Compound  Method  Remark  Formation energy per atom (E_form) [eV per atom]
non-crystalline 73.4SrO–26.6Nb2O5 (mol%)  ML-r²SCAN+rVV10  a learned potential made the glass  -3.2
amorphous Zn38Te8Se54  ML-r²SCAN+rVV10  a learned potential made the glass  -0.5
a-Sr-Si-O-N (cation ratio Sr:Si = 62:38, N/(N+O) = 0.28)  ML-r²SCAN+rVV10  a learned potential made the glass  -2.6
a-Ni86B6Mo8  ML-r2SCAN  a learned potential made the glass  0.1
non-crystalline 62.6In2O3–37.4SiO2 (mol%)  ML-r²SCAN+rVV10  a learned potential made the glass  -2.1
amorphous Fe68B21W11  ML-r2SCAN  a learned potential made the glass  0.1
non-crystalline 54.6La2O3–30.6Al2O3–14.8CaO (mol%)  ML-r²SCAN+rVV10  a learned potential made the glass  -3.5
non-crystalline 40.8Ta2O5–47.9TiO2–11.3SiO2 (mol%)  ML-r²SCAN+rVV10  a learned potential made the glass  -3.1
non-crystalline Si0.61La0.34Al0.05O0.921N0.589  ML-r²SCAN+rVV10  a learned potential made the glass  -2.5
non-crystalline 38La2O3–19Ta2O5–34.7SiO2–8.3Nb2O5 (mol%)  ML-r²SCAN+rVV10  a learned potential made the glass  -3.4
non-crystalline 51.8BaO–20.5Al2O3–27.7HfO2 (mol%)  ML-r²SCAN+rVV10  a learned potential made the glass  -3.4
non-crystalline Ge33Sb7Se31Te29  ML-r²SCAN+rVV10  a learned potential made the glass  -0.1
amorphous Fe56B35Al9  ML-r2SCAN  a learned potential made the glass  -0.1
amorphous Si75Al23B2 oxynitride with 58% N  ML-r²SCAN+rVV10  a learned potential made the glass  -1.8
amorphous Si68Ti26Sc6 oxynitride with 30% N  ML-r²SCAN+rVV10  a learned potential made the glass  -2.5
non-crystalline 81.8La2O3–18.2CaO (mol%)  ML-r²SCAN+rVV10  a learned potential made the glass  -3.6
amorphous Si57Mg43 oxynitride with 30% N  ML-r²SCAN+rVV10  a learned potential made the glass  -2.4
non-crystalline 78TeO2–13BaO–9SnO2 (mol%)  ML-r²SCAN+rVV10  a learned potential made the glass  -1.4
amorphous Zr54La22Si14Cu10 oxide  ML-r²SCAN+rVV10  a learned potential made the glass  -3.5
amorphous Nb37B32Sb31 oxide  ML-r²SCAN+rVV10  a learned potential made the glass  -2.3
amorphous Sn30Ag20Se50  ML-r²SCAN+rVV10  a learned potential made the glass  -0.2
non-crystalline Si0.69Al0.31O1.388N0.305  ML-r²SCAN+rVV10  a learned potential made the glass  -2.6
non-crystalline 52SiO2–48HfO2 (mol%)  ML-r²SCAN+rVV10  a learned potential made the glass  -3.3
a-Zr85Al12Co3  ML-r2SCAN  a learned potential made the glass  0.0
non-crystalline Ge14Sb16Se54S16  ML-r²SCAN+rVV10  a learned potential made the glass  -0.2
non-crystalline Ge39S50Te11  ML-r²SCAN+rVV10  a learned potential made the glass  -0.2
amorphous Fe69Si31 at 2.582 g/cm³  ML-r²SCAN+rVV10  a learned potential made the glass  0.1
non-crystalline Ge19Ti4Se77  ML-r²SCAN+rVV10  a learned potential made the glass  -0.2
non-crystalline 54.7SnO2–33.5SiO2–11.7Nb2O5 (mol%)  ML-r²SCAN+rVV10  a learned potential made the glass  -2.3
a-Ti61Fe21Nb18  ML-r2SCAN  a learned potential made the glass  0.1
a-Fe79Y21  ML-r2SCAN  a learned potential made the glass  0.1
non-crystalline Ta30Sb13Se52Te5  ML-r²SCAN+rVV10  a learned potential made the glass  -0.6